Surrogate-model predictions

formula  space group  system  method  remark  result
monoclinic HfO<sub>2</sub>  -  W–W defect pair (W<sub>Hf</sub>–W<sub>Hf</sub>)  ML-HSE  -  binding energy (W<sub>Hf</sub><sup>+</sup> + W<sub>Hf</sub><sup>+</sup> -> (W<sub>Hf</sub>–W<sub>Hf</sub>)<sup>2+</sup>, positive if bound) 0.09 eV
quartz (O<sub>2</sub>Si)  P3<sub>2</sub>21  Ag–B defect pair (Ag<sub>Si</sub>–B<sub>Si</sub>)  estimated HSE  shallow levels aren't counted  acceptor ionization energy (0/-) 1.69 eV
4H-SiC  P63mc  In on C's site next to Sn on Si's site  ML-HSE  -  binding energy (In<sub>C</sub><sup>+</sup> + Sn<sub>Si</sub><sup>0</sup> -> (In<sub>C</sub>–Sn<sub>Si</sub>)<sup>+</sup>, positive if bound) 0.16 eV
monoclinic ZrO2  P21/c  La on Zr's site next to interstitial Fe  estimated HSE  -  binding energy (La<sub>Zr</sub><sup>-</sup> + Fe<sub>i</sub><sup>2+</sup> -> (La<sub>Zr</sub>–Fe<sub>i</sub>)<sup>+</sup>, positive if bound) 0.71 eV
corundum (Al<sub>2</sub>O<sub>3</sub>)  -  Sn–Zr defect pair (Sn<sub>Al</sub>–Zr<sub>Al</sub>)  ML-predicted HSE  -  binding energy (Sn<sub>Al</sub><sup>-</sup> + Zr<sub>Al</sub><sup>+</sup> -> (Sn<sub>Al</sub>–Zr<sub>Al</sub>)<sup>0</sup>, positive if bound) 1.63 eV